Formula, Symmetry, Case, Theory, Remark, Result
Ga2Ba3O4, P1, -, ML-r2SCAN, -, ΔHf -2.31 eV/atom
amorphous Si48Ta26Y26 oxide, -, -, ML-r2SCAN, a learned potential made the glass, formation energy E_f -3.15 eV/atom
non-crystalline Zr0.45La0.29Ta0.26O1.98, -, -, ML-r2SCAN, a learned potential made the glass, static dielectric constant 23.0
non-crystalline Hf0.71Se0.21S0.08, -, -, ML-r2SCAN+rVV10, a learned potential made the glass, mass density ρm 12.19 g/cc
AuAgPt4, P-3m1, -, ML-r2SCAN, -, shear modulus 54 GPa
In2Ag2Se3S, C2, Sr atom occupying an Ag lattice site, ML-HSE06, further charges may be stable, (1+/0) CTL above the VBM 1.12 eV
PtSc/amorphous Al2O3, -, -, ML-r2SCAN, a learned potential made the glass, unrelaxed interfacial separation energy per unit area 2.72 J/m^2
PdSe(001)/Te(10-10), -, -, ML-r2SCAN+rVV10 with HSE06 band edges, -, valence-band edge of PdSe above that of Te -0.63 eV
Ta4GeSe3, P63/mmc, (10-12) surface, ML-PBEsol, -, work function Φ 4.06 eV
Al6RbO2N5, P-4m2, O self-interstitial, ML-r2SCAN with HSE06 band edges, further charges may be stable, (0/1-) CTL above the VBM 2.42 eV
Zn4Sr3, Cmcm, -, ML-r2SCAN, -, incompressibility 30.3 GPa
GeAsSe(001)/SnO2(101), -, -, ML-r2SCAN+rVV10 with HSE06 band edges, -, valence-band edge of GeAsSe above that of SnO2 1.72 eV